Crystal; Symmetry; Method; Bulk modulus [GPa]
Rh6Pt2Ag; R-3, rhombohedral; ML-r2SCAN+rVV10; 256